Estimated by a model fitted to DFT

estimated r²SCAN+rVV10 gives hexagonal NbN(10-10) on cubic PtAl(111) a separation work of 1.73 J/m². estimated r²SCAN+rVV10 gives α-B₆O(10-11) on orthorhombic GeSe(100) a separation work of 1.76 J/m². estimated r²SCAN+rVV10 gives rhombohedral SrSn₂As₂(0001) on post-perovskite CaPtO₃(010) (remark: this method failed a lab check: work of separation) a separation work of 0.81 J/m². estimated r²SCAN+rVV10 predicts that orthorhombic V₆Si₅(010) on fcc Co(100) has a separation work of 4.95 J/m². estimated r²SCAN+rVV10 predicts that hexagonal WB₂(0001) on orthorhombic Sr₂PdO₃(001) (remark: this method failed a lab check: work of separation) has a separation work of 1.7 J/m². estimated r²SCAN+rVV10 gives Pm-3m CoAl(110) on Pa-3 RuTe2(110) (remark: this method failed a lab check: work of separation) a separation work of 1.85 J/m². estimated r²SCAN+rVV10 predicts that monoclinic Ni₃Sn₄(001) on cubic Mo₃Ga(111) has a separation work of 3.34 J/m². estimated r²SCAN+rVV10 predicts that P-3m1 Hf2N2S(01-11) on F-43m BeSe(110) has a separation work of 0.94 J/m². estimated r²SCAN+rVV10 predicts that cubic ScAl₃(110) on trigonal MgI₂(0001) (remark: this method failed a lab check: work of separation) has a separation work of 0.28 J/m². estimated r²SCAN+rVV10 predicts that C15 MgCu₂(100) on orthorhombic ScGe(010) has a separation work of 2.03 J/m². estimated r²SCAN+rVV10 gives TiSi₂(021) (Cmcm) on orthorhombic Na₂PtO₂(011) (remark: this method failed a lab check: work of separation) a separation work of 0.67 J/m². estimated r²SCAN+rVV10 predicts that cubic FeRh(110) on C15 YRh₂(110) has a separation work of 3.84 J/m². estimated r²SCAN+rVV10 predicts that Fm-3m Pt(111) on Fm-3m TbTe(100) has a separation work of 2.87 J/m². estimated r²SCAN+rVV10 gives monoclinic Nb₆C₅(11-1) on tetragonal Hf₂Ge(211) a separation work of 3.76 J/m². estimated r²SCAN+rVV10 predicts that I4/mcm Ta5Si3(110) on Im-3m Ta(110) has a separation work of 4.59 J/m². estimated r²SCAN+rVV10 predicts that cubic TbHg(110) on trigonal V₆C₅(0001) has a separation work of 3.38 J/m².